Surrogate-model predictions

Compound	Functional	Remark	Interfacial work of separation [J/m^2]
LaSn₃ (100) [Pm-3m] covered by Co₂AlSi₂ (0001) [P-3m1]	ML-predicted r²SCAN+rVV10	-	2.08
Pnma Co2Si(100) on Fm-3m Cu(110)	ML-predicted r²SCAN+rVV10	-	4.23
film of Al (111) on ZnO (11−20) (wurtzite structure)	ML-predicted r²SCAN+rVV10	this method failed a lab check: a work of adhesion's change between two substrates	1.65
HoS (100) [Fm-3m] covered by CoGe (001) [C2/m]	ML-predicted r²SCAN+rVV10	-	2.35
P-4m2 InGaAs2(100) [zincblende (110)] on R-3m B(10-11)	ML-predicted r²SCAN+rVV10	-	1.78
Fm-3m Fe3Si(111) on I4/mmm La2O2Te(101)	ML-predicted r²SCAN+rVV10	this method failed a lab check: work of separation	1.63
Cu₂SnTe₃ (101) [Imm2] covered by TaO₂ (100) [P4₂/mnm]	ML-predicted r²SCAN+rVV10	-	0.43
LaZn₅ (10-10) [P6/mmm] covered by Ru₅Si₃ (010) [Pbam]	ML-predicted r²SCAN+rVV10	-	4.26